Bi$_{2}$OS$_{2}$ (#129), Bi vacancy (V$_\text{Bi}$) diffusion, ion charge: 3, path: the easiest by ML-r2SCAN+rVV10 on a learned potential's paths => migration barrier 0.80 eV
glassy As$_{11}$Ge$_{31}$S$_{51}$Sb$_{7}$ by ML-HSE06 (remark: a learned potential made the glass) => estimated gap without tail states 2.21 eV